Estimates, from a fitted model

For each compound: ML-estimated bulk modulus B [GPa]; ML-estimated Debye temperature [K]; ML-estimated energy of formation [eV/at.]; ML-estimated melting point [K]
Ti3C2 (R-3m, No. 166): 190 703 -0.90 2728
Zn3Al2Ge6O18: 130 500 -2.20 1672
CaNiSe2O6: 62 384 -1.60 1215
Al2.01SiO4.43F1.02H0.98: 120 750 -3.10 1450
RbZnSIO4: 24 212 -1.75 897
Ti2Tb2Se2O5: 110 355 -3.11 1888
Pt2NdGe2: 140 213 -0.95 1755
YH6I3O3: 17 177 -1.27 600
Zn0.57SeFe0.43: 55 243 -0.65 1417
Ga6MoSSeTe9: 32 192 -0.48 1075
BeHg2Te2Se: 50 169 -0.30 1030
Ba2SbCl7: 25 182 -2.13 831
In0.04Cr4.96S6: 77 307 -0.88 1444
La0.4Y0.6N: 150 463 -1.80 2457
Sr0.92Ni4Ge2.59Si9.41 (Im-3): 120 468 -0.31 1286
AlTi2O (P6_3/mmc, No. 194): 150 589 -1.62 2040
Cr2GdB2C: 170 559 -0.49 2054
RuGeS3: 54 314 -0.48 1165
B4SiC4: 230 1167 -0.20 2089
GdFeCuCaO5 (P4mm, No. 99): 120 419 -2.47 1723
indium selenobromide (InSeBr): 20 147 -0.82 910
TlTa2O: 160 208 -0.86 1760
Ba0.8La0.2FeO2.833: 140 438 -2.48 1726
LaTeClO6: 69 301 -1.62 1162
SnMg: 41 224 -0.20 782
InMn2Er: 75 273 -0.26 1455
Cu0.92Fe0.08O: 140 361 -0.84 1269
La0.96Ce0.04N0.94: 120 348 -1.59 2258
Nd2.88Ca2.12Ge4: 63 288 -0.88 1804
Cu2Ca3O5: 110 505 -2.29 1806
Sn2LiEu: 38 192 -0.60 1104
Pb9Ga6Na11: 25 166 -0.20 631